According to ML-r²SCAN, AlScLa2O6(0001) surface in R-3 (from the bulk band edges) has an ionization energy of 5.04 eV.
At the ML-HSE level, ordered Cs1.5Na0.5PO3Cl(10-10) surface in P-3m1 (from the bulk band edges) shows an ionization energy of 6.15 eV.
According to ML-HSE, CuYSrTeSe2(100) surface in Cmcm (from the bulk band edges) has an ionization energy of 4.59 eV.
At the ML-HSE level, SrNdPO(101) surface in P4/nmm (from the bulk band edges) (remark: 4f levels left out) shows an ionization energy of 3.21 eV.
At the ML-HSE level, BiNdOSe2(001) surface in P4/nmm (from the bulk band edges) (remark: 4f levels left out) shows an ionization energy of 5.59 eV.
According to ML-r²SCAN, the (100) surface of RbCuTeS3 in P213 (from the bulk band edges) has an ionization energy of 4.89 eV.
At the ML-r²SCAN level, NdPO3(11-1) surface in P21/m (from the bulk band edges) (remark: 4f levels left out) shows an ionization energy of 5.72 eV.
At the ML-HSE level, the (01-12) surface of Ca4PtO6 in R-3c (from the bulk band edges) shows an ionization energy of 3.37 eV.
At the ML-r²SCAN level, the (010) surface of In2SnO5 in Cc (from the bulk band edges) shows an ionization energy of 7.41 eV.
According to ML-HSE, ZnF5(100) surface in C2/c (from the bulk band edges) has an ionization energy of 10.08 eV.
At the ML-HSE level, NbY3O7(011) surface in C2221 (from the bulk band edges) shows an ionization energy of 7.15 eV.
According to ML-r²SCAN, Gd5As2O10Br(10-1) surface in C2/m (from the bulk band edges) has an ionization energy of 5.70 eV.
At the ML-r²SCAN+rVV10 level, Nb2AgF12(101) surface in P-1 (from the bulk band edges) shows an ionization energy of 9.52 eV.
At the ML-r²SCAN level, a (10-10) slab of Al2S3 (aluminum sulfide) in P61 (from the bulk band edges) shows an ionization energy of 6.48 eV.
According to ML-r²SCAN+rVV10, the (210) surface of LiAg2Bi3I12 in P4122 (from the bulk band edges) has an ionization energy of 6.20 eV.
According to ML-HSE, CuBiMgS3(001) surface in P21/m (from the bulk band edges) has an ionization energy of 5.46 eV.
According to ML-HSE, C4H6ILiN10(010) surface in P2/c (from the bulk band edges) has an ionization energy of 6.61 eV.
At the ML-r²SCAN level, the (110) surface of Sr7CdSn9F50 in P2 (from the bulk band edges) shows an ionization energy of 8.50 eV.
At the ML-HSE level, Y7VBr12(10-11) surface in R-3 (from the bulk band edges) shows an ionization energy of 3.81 eV.
At the ML-r²SCAN level, the (101) surface of BaLu2O4 in Pnma (from the bulk band edges) shows an ionization energy of 4.73 eV.
According to ML-r²SCAN+rVV10, InSc3S6(21-31) surface in R3 (from the bulk band edges) has an ionization energy of 6.59 eV.
At the ML-r²SCAN level, the (10-17) surface of ThAgPO in R-3m (from the bulk band edges) shows an ionization energy of 4.19 eV.
At the ML-r²SCAN+rVV10 level, AgRb2Br3(100) surface in Pnma (from the bulk band edges) shows an ionization energy of 5.42 eV.
At the ML-r²SCAN level, K2Cs4Ge2O7(312) surface in Pmm2 (from the bulk band edges) shows an ionization energy of 3.30 eV.